Machine-learning estimates for possibly hypothetical materials.

With ML-r²SCAN+rVV10 with HSE06 band edges, we obtain for Mg on Cu's site in La3CuSiSe7 (P63) (in the growth that favours it most) (remark: further charges may be stable) a formation energy ΔE_f with the Fermi level at the center of the bandgap of 0.3 eV.
Calculations on a K_Ba center in BaSnO3 (Pm-3m, cubic) (at the chemical potential limit most favorable to the defect) with ML-r²SCAN with HSE06 band edges (remark: further charges may be stable) yield a formation energy ΔE_f with the Fermi level at the center of the bandgap of 0.9 eV.
With ML-r²SCAN with HSE06 band edges, we obtain for P on Mg's site in Mg4SiGe3P8 (P-1) (in the growth that favours it most) (remark: further charges may be stable) a formation energy ΔE_f with the Fermi level at the center of the bandgap of 1.9 eV.
Calculations on Al on Hf's site in HfS2 (P63/mmc) (in the growth that favours it most) with ML-r²SCAN+rVV10 with HSE06 band edges (remark: further charges may be stable) yield a formation energy ΔE_f with the Fermi level at the center of the bandgap of 1.0 eV.